amorphous hafnium aluminum oxynitride (Hf0.82Al0.18O1.342N0.379) | ML-r²SCAN+rVV10 (remark: a learned potential made the glass) | modulus of elasticity 162 GPa